Estimated by a model fitted to DFT

rutile TiO2 (P42/mnm), Al on Ti's site next to W on Ti's site by ML-HSE06 => binding energy (positive if they attract) (between neutral defects) 2.9 eV
carbon (C) (#227), K_i–B_C pair by estimated HSE06 => binding energy (positive if they attract) (B_C(-1) + K_i(+1) → B_C–K_i(0)) 1.24 eV